Estimated by a model fitted to DFT

estimated r²SCAN+rVV10 predicts that tetragonal ZnSiAs2(101) on top of cubic BeTe(110) has an ideal work of separation of 0.55 J/m^2.
estimated r²SCAN+rVV10 predicts that hexagonal Cd(10-10) on top of cubic ErSb(100) has an ideal work of separation of 0.94 J/m^2.
estimated r²SCAN+rVV10 gives the Ag(001)/Bi2O3(010) (bismite type) interface (remark: this method failed a lab check: a work of adhesion's change between two substrates) an ideal work of separation of 0.67 J/m^2.
estimated r²SCAN+rVV10 gives tetragonal WSi2(001) on top of tetragonal Ti5Si4(001) an ideal work of separation of 3.87 J/m^2.
estimated r²SCAN+rVV10 predicts that monoclinic Ta6S(001) on top of hexagonal Ti5Si3(10-10) has an ideal work of separation of 4.12 J/m^2.
estimated r²SCAN+rVV10 predicts that the Be(0001)/Ti-ended Ti2SC(0001) (211 MAX type) interface (remark: this method has passed no lab check, and failed one on pairs that react) has an ideal work of separation of 4.11 J/m^2.
estimated r²SCAN+rVV10 predicts that Fm-3m MgO(100) on P42/mmc PtS(112) has an ideal work of separation of 0.71 J/m^2.
estimated r²SCAN+rVV10 predicts that hexagonal V2AlC(0001) on top of tetragonal Sn(110) has an ideal work of separation of 3.12 J/m^2.
estimated r²SCAN+rVV10 predicts that I4/mmm K2MgH4(001) on F-43m ZrCoBi(110) has an ideal work of separation of 0.45 J/m^2.
estimated r²SCAN+rVV10 gives Immm Na2PtO2(011) on P42/mnm SnO2(110) an ideal work of separation of 0.97 J/m^2.
estimated r²SCAN+rVV10 predicts that rhombohedral MgPSe3(0001) on top of orthorhombic AlInN2(010) [wurtzite (10-10)] has an ideal work of separation of 0.52 J/m^2.
estimated r²SCAN+rVV10 gives the Sc(0001)/HfO2(001) (tetragonal zirconia structure) interface (remark: this method failed a lab check: a work of adhesion's change between two substrates) an ideal work of separation of 2.47 J/m^2.
estimated r²SCAN+rVV10 predicts that monoclinic MnPS3(001) on top of rhombohedral RbDyO2(0001) has an ideal work of separation of 0.27 J/m^2.
estimated r²SCAN+rVV10 gives cubic BaF2(110) on top of rhombohedral NdAlO3(10-14) an ideal work of separation of 0.92 J/m^2.
estimated r²SCAN+rVV10 predicts that P21/m HfS3(001) on R-3 BaSnF6(01-12) has an ideal work of separation of 0.23 J/m^2.
estimated r²SCAN+rVV10 gives hexagonal VB2(10-12) on top of cubic Y2C3(100) an ideal work of separation of 3.53 J/m^2.